Q: What does ML-r2SCAN give for (SiO2)0.862(Sc2O3)0.064(MgO)0.074 glass (remark: a learned potential made the glass)?
A: The estimated gap with tail states is 4.49 eV.

Task: estimate the ML-r²SCAN+D3 result for Ge29Si26S45 glass (remark: a learned potential made the glass).
Answer: estimated gap without tail states 1.74 eV

Q: What does ML-HSE06 give for amorphous Si48Y35Al17 oxide (remark: a learned potential made the glass)?
A: The estimated gap with tail states is 5.73 eV.

Q: What does ML-r²SCAN+D3 give for amorphous As48Ge3Se49 (remark: a learned potential made the glass)?
A: The estimated gap without tail states is 1.63 eV.

Task: estimate the ML-r2SCAN result for (Ga2O3)0.87(Al2O3)0.13 glass (remark: a learned potential made the glass).
Answer: estimated gap with tail states 3.21 eV

Q: What does ML-r2SCAN give for (SiO2)0.795(La2O3)0.09(Y2O3)0.06(Al2O3)0.054 glass (remark: a learned potential made the glass)?
A: The estimated gap with tail states is 4.52 eV.

Task: estimate the ML-r2SCAN result for Si0.74Al0.26O1.314N0.371 glass (remark: a learned potential made the glass).
Answer: estimated gap with tail states 3.95 eV

Task: estimate the ML-HSE06 result for Ga12Ge8Te47S33 glass (remark: a learned potential made the glass).
Answer: estimated gap without tail states 1.50 eV

Q: What does ML-r2SCAN give for amorphous Al57Si32Sc11 oxide (remark: a learned potential made the glass)?
A: The estimated gap with tail states is 4.33 eV.

Task: estimate the ML-HSE06 result for Ge23Sb10Te67 glass (remark: a learned potential made the glass).
Answer: estimated gap without tail states 1.19 eV

Q: What does ML-r²SCAN+D3 give for Si9As23Se48S20 glass (remark: a learned potential made the glass)?
A: The estimated gap without tail states is 1.98 eV.

Q: What does ML-HSE06 give for Ge37As15Se48 glass (remark: a learned potential made the glass)?
A: The estimated gap without tail states is 1.85 eV.

Q: What does ML-r2SCAN give for (Y2O3)0.56(Al2O3)0.4(Ta2O5)0.04 glass (remark: a learned potential made the glass)?
A: The estimated gap with tail states is 4.16 eV.

Q: What does ML-r²SCAN+D3 give for Si55S45 glass (remark: a learned potential made the glass)?
A: The estimated gap without tail states is 2.02 eV.

Task: estimate the ML-HSE06 result for Si0.77Mg0.16Sc0.07O1.099N0.471 glass (remark: a learned potential made the glass).
Answer: estimated gap with tail states 4.37 eV

Task: estimate the ML-HSE06 result for Si0.56Mg0.44O0.78N0.52 glass (remark: a learned potential made the glass).
Answer: estimated gap with tail states 4.10 eV

Q: What does ML-r2SCAN give for (Ga2O3)0.512(MgO)0.347(Ta2O5)0.14 glass (remark: a learned potential made the glass)?
A: The estimated gap with tail states is 3.58 eV.

Q: What does ML-r²SCAN+D3 give for Ge85As15 glass (remark: a learned potential made the glass)?
A: The estimated gap without tail states is 1.30 eV.

Q: What does ML-r²SCAN+D3 give for Ge14Se86 glass (remark: a learned potential made the glass)?
A: The estimated gap without tail states is 1.72 eV.

Q: What does ML-r2SCAN give for amorphous Si88Y6Ti6 oxynitride with 31% N (remark: a learned potential made the glass)?
A: The estimated gap with tail states is 2.28 eV.

Q: What does ML-HSE06 give for Si0.54Y0.35Al0.11O0.922N0.565 glass (remark: a learned potential made the glass)?
A: The estimated gap with tail states is 4.38 eV.

Task: estimate the ML-r²SCAN+D3 result for Ge17Sb19Se64 glass (remark: a learned potential made the glass).
Answer: estimated gap without tail states 1.72 eV

Task: estimate the ML-HSE06 result for Ge25Si34Te14Se27 glass (remark: a learned potential made the glass).
Answer: estimated gap without tail states 1.75 eV

Q: What does ML-HSE06 give for Y0.53Si0.47O1.177N0.372 glass (remark: a learned potential made the glass)?
A: The estimated gap with tail states is 4.45 eV.

Q: What does ML-HSE06 give for Si0.9La0.1O1.517N0.289 glass (remark: a learned potential made the glass)?
A: The estimated gap with tail states is 4.78 eV.

Task: estimate the ML-r²SCAN+D3 result for Ga11As12Sb26Se39S12 glass (remark: a learned potential made the glass).
Answer: estimated gap without tail states 1.51 eV

Task: estimate the ML-HSE06 result for Ga10Ge7As30Se14S39 glass (remark: a learned potential made the glass).
Answer: estimated gap without tail states 2.31 eV

Q: What does ML-r2SCAN give for amorphous Se67Ta33 oxide (remark: a learned potential made the glass)?
A: The estimated gap with tail states is 3.13 eV.

Task: estimate the ML-r²SCAN+D3 result for Ge26Si4Te70 glass (remark: a learned potential made the glass).
Answer: estimated gap without tail states 0.94 eV

Task: estimate the ML-r2SCAN result for amorphous Si53As36Ti11 oxide (remark: a learned potential made the glass).
Answer: estimated gap with tail states 3.62 eV

Task: estimate the ML-r2SCAN result for Si0.86Ta0.14O1.746N0.216 glass (remark: a learned potential made the glass).
Answer: estimated gap with tail states 2.96 eV

Task: estimate the ML-r2SCAN result for (Al2O3)0.323(SiO2)0.462(La2O3)0.215 glass (remark: a learned potential made the glass).
Answer: estimated gap with tail states 4.34 eV